# Values estimated by a neural network (not simulated directly)

compound  method  interface energy E_int [J/m2]
PtGa2 on BP(110)  ML-r²SCAN  1.7